Calculated results with some random noise added

Task: estimate the approximate HSE06 result for N on O's site next to Y on Hf's site in monoclinic HfO2 (remark: the host may rearrange around N_O–Y_Hf(+2); the host may rearrange around N_O–Y_Hf(+1)).
Answer: energy of the +2/+1 transition above the valence band top 1.73 eV